{"compound": "cubic Ag(111) on top of hexagonal AlN(10-10), fit 2", "method": "ML-r2SCAN+rVV10 with HSE06 band edges", "remark": "this method failed a lab check", "ΦBn [eV]": 3.13}
{"compound": "hexagonal Ho(10-10) on top of monoclinic Ag2ZnSiO4(010)", "method": "ML-r2SCAN+rVV10 with HSE06 band edges", "remark": "this method failed a lab check; 4f levels left out", "ΦBn [eV]": 0.08}
{"compound": "Pm-3m ScAl3(110) on R-3m LaCuO2(01-12)", "method": "ML-r2SCAN+rVV10 with HSE06 band edges", "remark": "this method failed a lab check", "ΦBn [eV]": 0.93}
{"compound": "cubic NbRh3(100) on top of tetragonal Th2N2Te(103)", "method": "ML-r2SCAN+rVV10 with HSE06 band edges", "remark": "this method failed a lab check", "ΦBn [eV]": 0.93}
{"compound": "rhombohedral Bi(0001) on top of cubic BN(110)", "method": "ML-r2SCAN+rVV10 with HSE06 band edges", "remark": "this method failed a lab check", "ΦBn [eV]": 1.96}
{"compound": "hexagonal MgB2(10-11) on top of tetragonal BaTe2(112)", "method": "ML-r2SCAN+rVV10 with HSE06 band edges", "remark": "this method failed a lab check", "ΦBn [eV]": 0.59}
{"compound": "hexagonal Sc5Si3(10-10) on top of hexagonal BaAl2O4(0001)", "method": "ML-r2SCAN+rVV10 with HSE06 band edges", "remark": "this method failed a lab check", "ΦBn [eV]": 0.67}
{"compound": "Immm Ti3B4(001) on P63/mmc AgGaO2(11-20)", "method": "ML-r2SCAN+rVV10 with HSE06 band edges", "remark": "this method failed a lab check", "ΦBn [eV]": 0.05}
{"compound": "cubic NbN(100) on top of cubic LaAlO3(110)", "method": "ML-r2SCAN+rVV10 with HSE06 band edges", "remark": "this method failed a lab check", "ΦBn [eV]": 0.58}
{"compound": "Pm-3m Ni3Ge(111) on P-4m2 AlGaAs2(100) [zincblende (110)]", "method": "ML-r2SCAN+rVV10 with HSE06 band edges", "remark": "this method failed a lab check", "ΦBn [eV]": 0.70}
{"compound": "hexagonal Ta4AlC3(0001) on top of tetragonal AlGaAs2(100) [zincblende (110)], fit 3", "method": "ML-r2SCAN+rVV10 with HSE06 band edges", "remark": "this method failed a lab check", "ΦBn [eV]": 0.54}
{"compound": "cubic LaMg3(111) on top of tetragonal InGaAs2(112) [zincblende (110)]", "method": "ML-r2SCAN+rVV10 with HSE06 band edges", "remark": "this method failed a lab check", "ΦBn [eV]": 0.00}
{"compound": "Fm-3m LuS(100) on P4/nmm LaOCl(001)", "method": "ML-r2SCAN+rVV10 with HSE06 band edges", "remark": "this method failed a lab check", "ΦBn [eV]": 0.41}
{"compound": "tetragonal TaO2(100) on top of tetragonal GeO2(100)", "method": "ML-r2SCAN+rVV10 with HSE06 band edges", "remark": "this method failed a lab check", "ΦBn [eV]": -0.01}
{"compound": "hexagonal BaAg5(10-10) on top of cubic ZnSe(110)", "method": "ML-r2SCAN+rVV10 with HSE06 band edges", "remark": "this method failed a lab check", "ΦBn [eV]": 0.80}
{"compound": "cubic Cu(111) on top of tetragonal PrOI(001)", "method": "ML-r2SCAN+rVV10 with HSE06 band edges", "remark": "this method failed a lab check; 4f levels left out", "ΦBn [eV]": 1.28}
{"compound": "hexagonal WC(10-10) on top of hexagonal BN(0001)", "method": "ML-r2SCAN+rVV10 with HSE06 band edges", "remark": "this method failed a lab check", "ΦBn [eV]": 3.98}
{"compound": "cubic ScPt(111) on top of InSe(0001) [P63/mmc]", "method": "ML-r2SCAN+rVV10 with HSE06 band edges", "remark": "this method failed a lab check", "ΦBn [eV]": 0.51}
{"compound": "P4/mmm TaRu(101) on P4/nmm Ba2OTe(001)", "method": "ML-r2SCAN+rVV10 with HSE06 band edges", "remark": "this method failed a lab check", "ΦBn [eV]": 0.11}
{"compound": "cubic CoSi2(110) on top of cubic MgO(100)", "method": "ML-r2SCAN+rVV10 with HSE06 band edges", "remark": "this method failed a lab check", "ΦBn [eV]": 4.15}
{"compound": "cubic VTc(110) on top of cubic KCl(100)", "method": "ML-r2SCAN+rVV10 with HSE06 band edges", "remark": "this method failed a lab check", "ΦBn [eV]": 1.55}
{"compound": "hexagonal Ta2AlC(0001) on top of rhombohedral LiCoO2(0001)", "method": "ML-r2SCAN+rVV10 with HSE06 band edges", "remark": "this method failed a lab check", "ΦBn [eV]": 2.39}
{"compound": "Pmmn CuTe(001) on Pbca HfO2(010)", "method": "ML-r2SCAN+rVV10 with HSE06 band edges", "remark": "this method failed a lab check", "ΦBn [eV]": 2.50}
{"compound": "P63/mcm Ti5Si3(0001) on Pmn21 AgCd2GaS4(010)", "method": "ML-r2SCAN+rVV10 with HSE06 band edges", "remark": "this method failed a lab check", "ΦBn [eV]": 0.36}